## ZnO-TeO<sub>2</sub>-SnO<sub>2</sub> glass (molar ratio 77:14:9)
ML-r2SCAN with HSE06's shift results
remark: a learned potential made the glass; this method failed a lab check
estimated optical band gap (Tauc): 2.61 eV

## Ca<sub>2</sub>CoNiMoO<sub>7</sub> (R-3m)
ML-r2SCAN+U results
effective mass of holes: 4.3 m0

## S<sub>85</sub>Ga<sub>15</sub> glass
ML-r2SCAN with HSE06's shift results
remark: a learned potential made the glass; this method failed a lab check
estimated optical band gap (Tauc): 2.04 eV

## interface of Al<sub>0.0625</sub>In<sub>0.9375</sub>As with Ga<sub>0.75</sub>Al<sub>0.25</sub>Sb, strained to GaSb (001)
ML-HSE06 with spin–orbit coupling results
remark: this method failed a lab check
VBM of In<sub>0.9375</sub>Al<sub>0.0625</sub>As relative to Al<sub>0.25</sub>Ga<sub>0.75</sub>Sb: -0.49 eV